Estimated by a model fitted to DFT

- Pnma Ru2Si(001) on Pnna GeAsSe(001): ML-predicted r²SCAN+rVV10 (remark: this method failed a lab check: work of separation) W_sep 1.47 J/m²
- MgF2(101) with a Nd(0001) overlayer: ML-predicted r²SCAN+rVV10 (remark: this method failed a lab check: work of separation) W_sep 0.64 J/m²
- Sb(0001) on IrO2(100) (rutile structure): ML-predicted r²SCAN+rVV10 (remark: this method has passed no lab check, and failed one on pairs that react) W_sep 1.33 J/m²
- GaSb(110) with a ThTe(110) overlayer: ML-predicted r²SCAN+rVV10 (remark: this method failed a lab check: work of separation) W_sep 1.25 J/m²
- ZnSe(110) with a Nb(110) overlayer: ML-predicted r²SCAN+rVV10 (remark: this method failed a lab check: work of separation) W_sep 2.11 J/m²
- P42/mnm IrO2(101) on Im-3m Na(110): ML-predicted r²SCAN+rVV10 W_sep 2.28 J/m²
- CrB4(001) with a Nb(110) overlayer: ML-predicted r²SCAN+rVV10 W_sep 4.92 J/m²
- CoCr2O4(100) with a hexagonal CuAlO2(10-10) overlayer: ML-predicted r²SCAN+rVV10 W_sep 1.39 J/m²
- Pnnm Ti2Se(100) on F-43m InAs(110): ML-predicted r²SCAN+rVV10 (remark: this method failed a lab check: work of separation) W_sep 2.06 J/m²
- PbS(110) with a monoclinic Ga2O3(100) overlayer: ML-predicted r²SCAN+rVV10 W_sep 0.65 J/m²
- Pb2ZrTiO6(100) [perovskite (110)] with a Tl2PtCl6(110) overlayer: ML-predicted r²SCAN+rVV10 W_sep 0.38 J/m²
- SnO2(100) with a Ta2C(10-10) overlayer: ML-predicted r²SCAN+rVV10 (remark: this method failed a lab check: work of separation) W_sep 5.49 J/m²
- P6/mmm VB2(10-12) on I4/mmm TiAl3(001): ML-predicted r²SCAN+rVV10 W_sep 4.07 J/m²
- ThCl4(101) with a Li(111) overlayer: ML-predicted r²SCAN+rVV10 (remark: this method failed a lab check: work of separation) W_sep 0.69 J/m²
- Sr2SnS4(100) with an AlSb(110) overlayer: ML-predicted r²SCAN+rVV10 W_sep 0.56 J/m²
- W5Si3(101) with a Ta4AlC3(0001) overlayer: ML-predicted r²SCAN+rVV10 W_sep 4.77 J/m²